Machine-learning estimates, not calculations

When vacancy-assisted diffusion of substitutional I on Si sites in hexagonal SiC (space group #186) (4H, -1 charge state) is calculated with ML-r²SCAN, the migration barrier is 4.78 eV.